Cr₃Si contact to AlGaSb₂(110) by ML-r²SCAN → specific interface energy γi 1.95 J m⁻²
Ag₃Sb contact to GaN(101̄0) by ML-r²SCAN → specific interface energy γi 1.47 J m⁻²
Ti5Ge3 on InAs(110) by ML-r²SCAN → specific interface energy γi 0.51 J m⁻²
CaSi₂ contact to 4H-SiC(0001̄) by ML-r²SCAN → specific interface energy γi 1.44 J m⁻²
RhSb contact to AlGaAs₂(001) by ML-r²SCAN → specific interface energy γi 0.87 J m⁻²
Ni₂In₃ contact to InAs(001) by ML-r²SCAN → specific interface energy γi 0.84 J m⁻²
MoNi₄ contact to Si(110), with interfacial Sr by ML-r²SCAN → specific interface energy γi -0.57 J m⁻²
Rh₂Si contact to AlGaN₂(0001̄) by ML-r²SCAN → specific interface energy γi 2.15 J m⁻²
Nb3Ge on InGaP2(110) by ML-r²SCAN → specific interface energy γi 0.18 J m⁻²
TaC contact to α-Ga₂O₃(112̄0) by ML-r²SCAN → specific interface energy γi -1.07 J m⁻²
Re contact to N-terminated diamond(001) by ML-r²SCAN → specific interface energy γi 3.74 J m⁻²
IrGa contact to c-BN(001) by ML-r²SCAN → specific interface energy γi 4.01 J m⁻²